These calculated values have been blurred a little, so none is exact

Calculations on a complex of Ge at a site normally held by Ga and a single Mn atom replacing Ga at nearest-neighbour separation in wurtzite GaN with approximate HSE06 yield a ε(+2/+1) referenced to the valence band edge of 0.66 eV.